Machine-learning estimates, not calculations

formula; space group; system; functional; remark; result
wurtzite GaN; -; germanium atom occupying a gallium site paired with tantalum substituting for gallium; surrogate HSE06; shallow levels aren't counted; +3/+2 ionization level above the VBM 2.04 eV
hexagonal La2O3; -; Ga_La-V_O pair; surrogate HSE06; shallow levels aren't counted; transition level above valence band (+1/0) 3.86 eV
corundum (Al2O3); -; nearest-neighbor pair of a missing Al atom and substitutional Sn on the Al sublattice; ML-estimated HSE06; shallow levels aren't counted; transition level above valence band (+1/0) 1.12 eV
zinc-blende ZnTe; -; single C atom replacing Te and Ga occupying one Zn site on neighbouring sites; surrogate HSE06; -; binding energy (positive if they attract) (C_Te(-2) + Ga_Zn(+1) → C_Te–Ga_Zn(-1)) 0.96 eV
α-quartz SiO2; -; nearest-neighbor pair of an extra, interstitial nitrogen atom and a Li_i interstitial; estimated HSE06; -; complex binding energy for total charge +3 -1.64 eV
monoclinic ZrO2; -; interstitial N directly beside one P atom in place of a host O atom; ML-predicted HSE06; shallow levels aren't counted; transition level above valence band (0/-2) 3.4 eV
MgO; Fm-3m; interstitial F in the first coordination shell of the Ag_Mg substitutional defect; ML-estimated HSE06; -; binding energy of the -1 complex 0.46 eV
wurtzite AlN; P63mc; B replacing an Al atom next to interstitial Mn; surrogate HSE06; -; equilibrium binding energy at the valence band's top 0.9 eV